Output of a DFT surrogate for possibly hypothetical materials

compound & symmetry & theory & reflectivity (650 nm) [%] \\
\hline
Sr$_{2}$Al$_{3}$IrRh$_{6}$O$_{2}$ & R$\bar{3}$m, No. 166 & ML-r²SCAN & 55 \\
Cr$_{5}$SnSe$_{8}$ & P4/mcc, No. 124 & ML-r²SCAN & 33 \\
PtAu$_{2}$Ge$_{4}$ & P2/m, No. 10 & ML-r²SCAN & 62 \\
Al$_{8}$Si$_{9}$As$_{4}$ & Pmma, No. 51 & ML-r²SCAN & 39 \\